Learned estimates of DFT results for materials that may not exist.

Q: What does ML-r2SCAN+rVV10 with HSE06 band edges give for the 1L SnSe$_{2}$/VN (100) interface (remark: this method failed a lab check)?
A: The E$_{c}$ − E$_{F}$ at the interface is 0.04 eV.

Task: estimate the ML-r2SCAN+rVV10 result for a-Al$_{0.45}$Hf$_{0.34}$B$_{0.21}$O$_{1.67}$ (remark: a learned potential made the glass).
Answer: formation energy -3.27 eV/atom

Task: estimate the ML-HSE06 result for Ni substituting for Cu (Ni$_{Cu}$) in CCuLiO$_{3}$ (P2$_{1}$/c) (remark: further charges may be stable).
Answer: transition level ε(0/−) measured from the VBM 2.62 eV

Task: estimate the ML-DD-RSH-CAM result for N substituting for Te (N$_{Te}$) in AgInTe$_{3}$Zn (Cm) (remark: further charges may be stable).
Answer: transition level ε(0/−) measured from the VBM 0.00 eV

Q: What does an ML model of a dielectric-dependent hybrid + SOC give for β-Al0.5In0.5GaO3/β-In0.25Ga1.75O3 on β-Al1.25In0.5Ga0.25O3(001) (remark: this method failed a lab check)?
A: The VBO (β-Al$_{0.5}$In$_{0.5}$GaO$_{3}$ relative to β-In$_{0.25}$Ga$_{1.75}$O$_{3}$) is 0.20 eV.

Q: What does ML-r2SCAN+rVV10 give for a-Zr$_{0.65}$P$_{0.35}$ (remark: a learned potential made the glass)?
A: The material density is 5.96 g/cm3.

Task: estimate the ML-r2SCAN result for AuHfIrZr (P4mm).
Answer: plasma energy 4.70 eV

Task: estimate the ML-r2SCAN+rVV10 with HSE06 band edges result for Cu substituting for Te (Cu$_{Te}$) in Al$_{2}$CaTe$_{4}$ (P4/nbm) (growth conditions giving the lowest defect formation energy) (remark: further charges may be stable).
Answer: formation energy (E$_{F}$ = E$_{g}$/2) 2.23 eV

Task: estimate the ML-r2SCAN result for NiBi$_{2}$ on top of SiGe (110).
Answer: interfacial energy per unit area (γ$_{int}$) 0.36 J/m²

Task: estimate the ML-r2SCAN+rVV10 result for a-Mg$_{0.46}$As$_{0.54}$ (density 2.465 g/cm³) (remark: a learned potential made the glass).
Answer: modulus of elasticity 61 GPa

Task: estimate the ML-r2SCAN result for dimagnesium carbide (P321).
Answer: isotope-pure κ$_{ph}$ at T = 300 K, averaged over directions (BTE, r2SCAN) 10.9 W/m·K

Task: estimate the ML-r2SCAN result for a-Zr$_{0.67}$Ta$_{0.2}$Ti$_{0.08}$Si$_{0.05}$ (remark: a learned potential made the glass).
Answer: formation energy 0.07 eV/atom

Q: What does ML-r2SCAN give for NbV$_{4}$W$_{5}$ (P4/mmm)?
A: The B$_{0}$ is 255 GPa.

Q: What does ML-HSE06 give for Bi$_{2}$Sb$_{3}$TeY$_{6}$ (C2/m)?
A: The predicted VBM–CBM gap is 0.00 eV.

Task: estimate the ML-r2SCAN+rVV10 result for the TiN (100)/Ba$_{3}$In$_{2}$O$_{6}$ (001) interface (remark: this method failed a lab check).
Answer: work of separation 1.34 J/m²

Task: estimate the ML-r2SCAN result for a-Co$_{0.55}$Zr$_{0.17}$Si$_{0.28}$ (remark: a learned potential made the glass).
Answer: formation energy -0.33 eV/atom

Task: estimate the ML-r2SCAN+rVV10 result for the (0001) N$_{3}$Zr$_{4}$ surface (R-3m).
Answer: work function φ 4.60 eV

Q: What does ML-r2SCAN+rVV10 give for a-Bi$_{0.79}$W$_{0.14}$P$_{0.07}$O$_{1.78}$ (remark: a learned potential made the glass)?
A: The formation energy is -1.62 eV/atom.

Q: What does ML-HSE06 give for Lu3HfV3MnSi16 (Pm)?
A: The formation enthalpy is -0.46 eV/atom.

Q: What does ML-r2SCAN+rVV10 give for the LaMg (110)/AgLaOS (001) interface (remark: this method failed a lab check)?
A: The work of separation is 2.29 J/m².

Task: estimate the ML-r2SCAN result for Al$_{2}$PrTi$_{2}$ (I4/mmm).
Answer: shear elastic modulus 45.1 GPa

Q: What does ML-r2SCAN give for amorphous silicon yttrium titanium oxynitride (Y/(Si+Y+Ti) = 0.37, Ti/(Si+Y+Ti) = 0.19, N/(N+O) = 0.17) (remark: a learned potential made the glass)?
A: The predicted E$_{gap}$ (incl. tail states) is 2.64 eV.

Task: estimate the ML-r2SCAN result for a-Zr$_{0.49}$Ti$_{0.35}$Si$_{0.16}$ (remark: a learned potential made the glass).
Answer: material density 5.58 g/cm3

Task: estimate the ML-r2SCAN+rVV10 with HSE06 band edges result for the 1L PtSe$_{2}$/MoSi$_{2}$ (110) interface (remark: this method failed a lab check).
Answer: E$_{c}$ − E$_{F}$ at the interface 0.85 eV

Q: What does ML-r2SCAN give for FeIrMgRh (F-43m)?
A: The ρ(300 K) is 7.8 μΩ cm.

Task: estimate the ML-r2SCAN result for Fe$_{4}$Te$_{11}$ (P2/c).
Answer: B$_{0}$ 31.8 GPa

Task: estimate the ML-r2SCAN+rVV10 with HSE06 band edges result for the scheelite-type SrMoO$_{4}$ (112)/Ir (111) interface.
Answer: E$_{c}$ − E$_{F}$ at the interface 1.56 eV

Q: What does ML-HSE06 give for a-Al$_{0.61}$Y$_{0.23}$Si$_{0.16}$O$_{1.58}$ (remark: a learned potential made the glass)?
A: The predicted E$_{gap}$ (incl. tail states) is 5.43 eV.

Q: What does ML-r2SCAN give for the (001) AlCu$_{8}$O$_{16}$Sc$_{7}$ surface (C2/m)?
A: The γ$_{surf}$ is 1.06 J/m².

Q: What does ML-r2SCAN give for Nd4PdO7 (P-1) (remark: 4f levels left out)?
A: The predicted VBM–CBM gap is 1.39 eV.

Task: estimate the ML-r2SCAN result for Cu$_{4}$GaSn (P-6m2).
Answer: formation enthalpy 0.02 eV/atom

Task: estimate the ML-PBEsol result for Au$_{4}$CaMgO$_{8}$ (P2).
Answer: formation enthalpy -0.98 eV/atom